{"formula": "cubic NaVGe4Se12", "sg": "P-43n, No. 218", "case": "vanadium-site vacancy, at the chemical potential limit most favorable to the defect", "xc": "ML-r²SCAN with HSE06 band edges", "remark": "further charges may be stable", "formation energy for EF in the middle of the band gap [eV]": 1.55}
{"formula": "tetragonal LaP5", "sg": "P42/m, No. 84", "xc": "ML-DFT-r2SCAN", "bulk elastic modulus [GPa]": 60}
{"formula": "Al2Zn2As12Se15S", "sg": "C2", "xc": "ML-DFT-r2SCAN", "mean κ_lat at room temperature with no phonon–isotope scattering (r2SCAN phonon BTE) [W/mK]": 1.30}
{"formula": "rhombohedral ZrZnAs2", "sg": "R3m, No. 160", "xc": "ML-DFT-r2SCAN", "ΔHf [eV atom⁻¹]": -0.68}
{"formula": "trigonal Cu5Ir2S12", "sg": "P-31m, No. 162", "xc": "ML-r²SCAN+rVV10", "predicted band gap Eg [eV]": 0.00}
{"formula": "amorphous Sb28Se72", "xc": "ML-DFT-HSE06", "remark": "a learned potential made the glass", "predicted energy gap excluding band tails [eV]": 1.38}
{"formula": "orthorhombic Ta14NbV", "sg": "Cmmm, No. 65", "case": "tantalum vacancy hopping, path: the easiest", "xc": "ML-r²SCAN on a learned potential's paths", "migration energy barrier [eV]": 0.98}
{"formula": "monoclinic Y10Al2Ga3Fe3Co2", "sg": "Cm, No. 8", "xc": "ML-DFT-r2SCAN", "free-carrier plasma frequency [eV]": 1.50}
{"formula": "La(001) on Mo2N(001) (anti-anatase structure)", "xc": "ML-r²SCAN+rVV10", "remark": "this method failed a lab check", "W_sep [J m-2]": 2.72}
{"formula": "monolayer ZrSe2 on VSe2", "xc": "ML-r²SCAN+rVV10", "energy per unit area to separate the interface into unrelaxed slabs [J m-2]": 0.27}
{"formula": "monoclinic RbYBr4", "sg": "C2/c, No. 15", "xc": "ML-r²SCAN+rVV10", "ΔHf [eV atom⁻¹]": -2.12}
{"formula": "tetragonal BiB2S4", "sg": "P4/nnc, No. 126", "xc": "ML-r²SCANh", "remark": "without LO-TO splitting", "highest-frequency Γ mode without LO–TO splitting [cm⁻¹]": 792}
{"formula": "HfN(100) covered by K3OI(100)", "xc": "ML-r²SCAN+rVV10", "remark": "this method failed a lab check", "W_sep [J m-2]": 1.63}
{"formula": "rhombohedral SrGeF6", "sg": "R-3m, No. 166", "case": "(10-10) face, from the bulk band edges", "xc": "ML-DFT-r2SCAN", "ionization energy [eV]": 9.91}
{"formula": "La2AgAu2", "sg": "P4/mbm", "xc": "ML-DFT-r2SCAN", "free-carrier plasma frequency [eV]": 3.82}
{"formula": "monoclinic AlAsS3", "sg": "C2/m, No. 12", "case": "(Al_As + As_Al) defect complex, charge: 0", "xc": "ML-r²SCAN+rVV10", "energy cost of swapping two nearby atoms [eV]": 1.10}
{"formula": "orthorhombic Lu2ZnO4", "sg": "Fddd, No. 70", "xc": "ML-DFT-HSE06", "static dielectric constant": 13.5}
{"formula": "tetragonal Hf2ZrSi2", "sg": "P4/mbm, No. 127", "case": "(211) face", "xc": "an ML model of the study of adsorption in HSE06 (starting from r²SCAN's structures)", "HSE06 adsorption energy of OH [eV]": -2.51}
{"formula": "amorphous Ag75B13Al12 oxynitride with 37% N", "xc": "ML-r²SCAN+rVV10", "remark": "a learned potential made the glass", "modulus of elasticity [GPa]": 65}
{"formula": "Hf3Ge2 on 4H-SiC(000-1)", "xc": "ML-DFT-r2SCAN", "γ_int [J m-2]": 1.80}
{"formula": "cubic YN", "sg": "Fm-3m, No. 225", "xc": "ML-r²SCAN, quasi-harmonic to first order", "mean linear thermal expansion coefficient at room temperature from r2SCAN [10⁻⁶/K]": 8.7}
{"formula": "monoclinic Zn2Hf2O7", "sg": "C2/c, No. 15", "xc": "ML-DFT-PBEsol", "ΔHf [eV atom⁻¹]": -2.32}
{"formula": "monoclinic YMo2SbO9", "sg": "C2/c, No. 15", "case": "zirconium substituting for yttrium", "xc": "ML-r²SCAN with HSE06 band edges", "remark": "further charges may be stable", "transition level ε(0/+) measured from the VBM [eV]": 3.13}
{"formula": "Fm-3m MgO(100) on Cmcm MgTi2O5(001)", "xc": "ML-r²SCAN+rVV10 with HSE06 band edges", "VBM of the film relative to the substrate [eV]": 0.46}